Estimates for ideal, clean interfaces

a Pm3̄n Mo₃Ga (110)/Fm3̄m K₂Te (110) junction was studied in ML-estimated r2SCAN+rVV10 (remark: this method failed a lab check: work of separation), where its work of interfacial separation equals 1.1 J/m2.
a P6₃/mmc Ta₂AlC (0001)/R3̄m RbLuO₂ (101̄4) junction was studied in ML-estimated r2SCAN+rVV10 (remark: this method failed a lab check: work of separation), where its work of interfacial separation equals 0.9 J/m2.
an I4̄ ZnIn₂Se₄ (100)/P4/nmm AgLaOS (001) junction was studied in ML-estimated r2SCAN+rVV10, where its work of interfacial separation equals 0.6 J/m2.
a Fm3̄m ZrN (100)/P2₁/m Nb₂Se₃ (101̄) junction was studied in ML-estimated r2SCAN+rVV10, where its work of interfacial separation equals 1.4 J/m2.